ML-r²SCAN with HSE06 band edges gives Rh₂Si on top of zinc oxide (0001) (remark: this method failed a lab check) a ΦBp of 2.76 eV.